Rough figures, taken from calculations and perturbed at random

With approximate HSE06, we obtain for Ca replacing Hf neighboring N replacing O in monoclinic HfO2 (remark: the host may rearrange around Ca_Hf–N_O(+5); Ca_Hf–N_O(+5) may not be converged; the host may rearrange around Ca_Hf(0); N_O(+5) may not be converged) a binding energy of the complex (positive = bound) for (Ca_{Hf}-N_{O})^+5 from Ca_{Hf}^0 + N_{O}^+5 of 1.52 eV.
With approximate HSE06, we obtain for F on O's site next to Hf on Al's site in alpha-Al2O3 (R-3c) a binding energy of the complex (positive = bound) for (F_{O}-Hf_{Al})^-1 from F_{O}^-1 + Hf_{Al}^0 of 2.21 eV.
Calculations on In replacing Ga neighboring a F interstitial defect in GaN with approximate HSE06 (remark: In_Ga–F_i(+1) is lower with its parts further apart; In_Ga–F_i can rearrange into a lower defect; the host may rearrange around In_Ga–F_i(+1); F_i can rearrange into a lower defect) yield a binding energy of the complex (positive = bound) for Fermi level at the valence band maximum of 0.22 eV.